Formula  Symmetry  Method  Remark  Result
In0.75Ga0.25As0.1875P0.8125/Si on GaAs(001)  -  ML-HSE06 with spin–orbit coupling  this method failed a lab check  valence band offset (In₀.₇₅Ga₀.₂₅As₀.₁₈₇₅P₀.₈₁₂₅ relative to Si) -0.08 eV
Tm₂Al₂Hg (201) surface  P4/mbm  ML-RPBE  -  ΔE_H (RPBE) -0.62 eV
AgMg(110)/Y₂Si₂O₇(111)  -  ML-r²SCAN+rVV10 with HSE06 band edges  -  n-type Schottky barrier 1.80 eV
Rb₂Mg₃SnBi₂Se₈S  P1̄  ML-r²SCAN+rVV10  -  valence-band hole effective mass 1.64 mₑ